Output of a DFT surrogate for known or invented materials

With ML-r2SCAN+rVV10 with HSE06 band edges, we obtain for Mg (0001)/1L PbI₂ (remark: this method failed a lab check) an electron Schottky barrier of -0.28 eV. With ML-r2SCAN+rVV10 with HSE06 band edges, we obtain for PdBi₂/1L PtTe₂ (remark: this method failed a lab check) an electron Schottky barrier of 0.54 eV.